Output of a DFT surrogate for real and hypothetical materials

1. CuMn3O8 [R-3m]: ML-r2SCAN+U unscreened plasma frequency 0.94 eV
2. monoclinic Ni6SeF5 [C2/m, No. 12]: ML-r²SCAN unscreened plasma frequency 1.89 eV
3. hexagonal Zr2ZnGa2CoAg2 [P-6m2, No. 187]: ML-r²SCAN unscreened plasma frequency 2.52 eV
4. orthorhombic Sc6Si11Te7S6 [Immm, No. 71]: ML-r²SCAN unscreened plasma frequency 1.94 eV